Estimated by a model fitted to DFT

When the Ca(111)/HfO2(101) (tetragonal zirconia type) interface is calculated with surrogate r2SCAN+rVV10 (remark: this method failed a lab check: a work of adhesion's change between two substrates), the work of separation is 1.06 J m-2.
We ran surrogate r2SCAN+rVV10 on trigonal CaMg2Sb2(0001) with a monoclinic Ni3Sn4(100) overlayer (remark: this method failed a lab check: work of separation) and found that its work of separation is 1.65 J m-2.
When cubic TiIr3(111) with a tetragonal CuAu(110) overlayer is calculated with surrogate r2SCAN+rVV10, the work of separation is 3.64 J m-2.
We ran surrogate r2SCAN+rVV10 on Pnnm NiSb2(010) on P42/m PdS(101) (remark: this method failed a lab check: work of separation) and found that its work of separation is 1.28 J m-2.
When HfO2(010) [Pbca] with a C15 YPt2(110) overlayer is calculated with surrogate r2SCAN+rVV10 (remark: this method failed a lab check: work of separation), the work of separation is 2.11 J m-2.
We ran surrogate r2SCAN+rVV10 on tetragonal BaSrTi2O6(110) [perovskite (100)] with a cubic CoAl(100) overlayer (remark: this method failed a lab check: work of separation) and found that its work of separation is 4.31 J m-2.
We ran surrogate r2SCAN+rVV10 on fcc Ag(110) with a L12 ScRh3(100) overlayer and found that its work of separation is 3.14 J m-2.
When cubic ZrO2(111) with an A15 Nb3Au(111) overlayer is calculated with surrogate r2SCAN+rVV10 (remark: this method failed a lab check: work of separation), the work of separation is 2.03 J m-2.